Estimated by a model fitted to DFT

ML-predicted HSE06 hybrid DFT gives a Nb-on-Si substitution next to an interstitial Na atom (Nb_Si–Na_i) in α-quartz SiO2 (P3221, No. 154) (remark: shallow levels aren't counted) a (+/0) charge transition level above the VBM of 4.73 eV.
surrogate HSE06 hybrid DFT predicts that Sn on Si's site next to a vacancy of Si in 4H-SiC (P63mc) (remark: shallow levels aren't counted) has a (2-/3-) charge transition level above the VBM of 2.71 eV.
surrogate HSE06 hybrid DFT gives a Ti-on-Hf substitution next to an interstitial Cu atom (Ti_Hf–Cu_i) in m-HfO2 (remark: shallow levels aren't counted) a (0/-) charge transition level above the VBM of 4.95 eV.
ML-predicted HSE06 hybrid DFT gives a W-on-Ga substitution next to a Ga interstitial (W_Ga–Ga_i) in α-GaN (remark: shallow levels aren't counted) a (+/0) charge transition level above the VBM of 2.79 eV.
surrogate HSE06 hybrid DFT gives an In-on-Zr substitution next to a Se-on-O substitution (InZr–SeO) in monoclinic ZrO2 (remark: shallow levels aren't counted) a (+/-) charge transition level above the VBM of 1.91 eV.
surrogate HSE06 hybrid DFT predicts that a W-on-Zr substitution next to a Zr vacancy defect (WZr–VZr) in ordered Hf0.5Zr0.5O2 (Pc, No. 7) (an ordered alloy) (remark: shallow levels aren't counted) has a (3-/4-) charge transition level above the VBM of 4.35 eV.
ML-HSE06 hybrid DFT predicts that a Sr-on-Al substitution next to a Ta-on-Al substitution (SrAl–TaAl) in sapphire (Al2O3) (remark: shallow levels aren't counted) has a (-/2-) charge transition level above the VBM of 7.64 eV.
ML-predicted HSE06 hybrid DFT gives Cl on N's site next to Zn on B's site in BN (F-43m) (remark: shallow levels aren't counted) a (+/-) charge transition level above the VBM of 5.53 eV.
ML-predicted HSE06 hybrid DFT gives a Ga-on-Se substitution next to a Na-on-Zn substitution (GaSe–NaZn) in zinc-blende ZnSe (remark: shallow levels aren't counted) a (0/-) charge transition level above the VBM of 1.16 eV.